Surrogate-model predictions for materials that may not exist (not calculations).

ordered RbTe0.5Se0.5 (Pmmn), Ba_Rb by ML-r²SCAN+rVV10 with HSE06 band edges (remark: further charges may be stable) => transition level above valence band (+1/0) 1.47 eV
NaLi3SiO4 (I4_1/a), Sm_Na by ML-DD-RSH-CAM (remark: further charges may be stable; 4f levels left out) => transition level above valence band (+1/0) 7.77 eV
ordered In0.5Ga0.5N (P-4m2), N_In by ML-DD-RSH-CAM (remark: further charges may be stable) => transition level above valence band (+1/0) 1.27 eV
ScSbO4 (C2/c), interstitial Sb by ML-HSE06 (remark: further charges may be stable) => transition level above valence band (+1/0) 4.04 eV
Pb2(BO3)Br (P321), Se_Br by ML-HSE06 (remark: further charges may be stable) => transition level above valence band (+1/0) 0.94 eV
LaOCl (P4/nmm), O_Cl by ML-r²SCAN with HSE06 band edges (remark: further charges may be stable) => transition level above valence band (+1/0) 1.83 eV
Ga2O3 (Pbcn), Cl_O by ML-HSE06 (remark: further charges may be stable) => transition level above valence band (+1/0) 4.35 eV
AgMgAsO4 (I-4), Cr_Mg by ML-r²SCAN with HSE06 band edges (remark: further charges may be stable) => transition level above valence band (+1/0) 2.38 eV
La5O2NS4 (C2/m), Cl_S by ML-r²SCAN with HSE06 band edges (remark: further charges may be stable) => transition level above valence band (+1/0) 2.20 eV
SrAl2(P2O7)2 (P-1), Fe on Al's site by ML-r²SCAN with HSE06 band edges (remark: further charges may be stable) => transition level above valence band (+1/0) 1.12 eV
Zn2SeS (R3m), Na on Zn's site by ML-r²SCAN with HSE06 band edges (remark: further charges may be stable) => transition level above valence band (+1/0) 0.01 eV
Mg4Nb2O9 (P-3c1), Cl on O's site by ML-r²SCAN with HSE06 band edges (remark: further charges may be stable) => transition level above valence band (+1/0) 4.22 eV
BaTa2O6 (Pbcn), O_i by ML-r²SCAN with HSE06 band edges (remark: further charges may be stable) => transition level above valence band (+1/0) 1.30 eV
ordered In0.5Ga1.5O3 (P-1), Ni_In by ML-r²SCAN with HSE06 band edges (remark: further charges may be stable) => transition level above valence band (+1/0) 1.07 eV
Ca3SeS2 (P-3m1), I on Se's site by ML-r²SCAN with HSE06 band edges (remark: further charges may be stable) => transition level above valence band (+1/0) 3.05 eV
CaYGaGeO6 (Pc), interstitial O by ML-HSE06 (remark: further charges may be stable) => transition level above valence band (+1/0) 0.95 eV
La2GaN3 (C2/c), Cr_Ga by ML-HSE06 (remark: further charges may be stable) => transition level above valence band (+1/0) 2.05 eV
LuGaF6 (Fm-3m), Va_F by ML-DD-RSH-CAM (remark: further charges may be stable) => transition level above valence band (+1/0) 8.93 eV
MgHgZn2S4 (I-42m), Y on Hg's site by ML-HSE06 (remark: further charges may be stable) => transition level above valence band (+1/0) 2.66 eV
ordered In0.2Ga0.8Sb (Imm2), Sn_In by ML-r²SCAN+rVV10 with HSE06 band edges (remark: further charges may be stable) => transition level above valence band (+1/0) 0.66 eV
Y3GaS6 (Cmc2_1), gallium-site vanadium by ML-HSE06 (remark: further charges may be stable) => transition level above valence band (+1/0) 0.85 eV
Na2Rh2US6 (C2/m), S_Na by ML-HSE06 (remark: further charges may be stable) => transition level above valence band (+1/0) 0.71 eV
Sr2CaBi2 (Cmc2_1), Va_Bi by ML-HSE06 (remark: further charges may be stable) => transition level above valence band (+1/0) 1.25 eV
SnPO3F (P2_1/c), tin-site vanadium by ML-r²SCAN+rVV10 with HSE06 band edges (remark: further charges may be stable) => transition level above valence band (+1/0) 1.60 eV
AgBi5S8 (C2/m), Ca_Ag by ML-r²SCAN with HSE06 band edges (remark: further charges may be stable) => transition level above valence band (+1/0) 1.12 eV
Bi2Se2S (R3m), interstitial H by ML-r²SCAN+rVV10 with HSE06 band edges (remark: further charges may be stable) => transition level above valence band (+1/0) 1.08 eV
Mg2Si2AsP3 (C2), Al_Mg by ML-HSE06 (remark: further charges may be stable) => transition level above valence band (+1/0) 1.89 eV
Ca2TaN3 (C2/c), N_i by ML-HSE06 (remark: further charges may be stable) => transition level above valence band (+1/0) 0.91 eV
La3VSnS7 (P6_3), Mo_V by ML-r²SCAN with HSE06 band edges (remark: further charges may be stable) => transition level above valence band (+1/0) 0.89 eV
ordered Mg0.75Zn0.25Te (P-43m), Li_Mg by ML-r²SCAN+rVV10 with HSE06 band edges (remark: further charges may be stable) => transition level above valence band (+1/0) 0.29 eV
MoO3 (P2_1/m), N_O by ML-HSE06 (remark: further charges may be stable) => transition level above valence band (+1/0) 1.39 eV
Hf2ZrO6 (I4_1/amd), Pt_O by ML-HSE06 (remark: further charges may be stable) => transition level above valence band (+1/0) 2.90 eV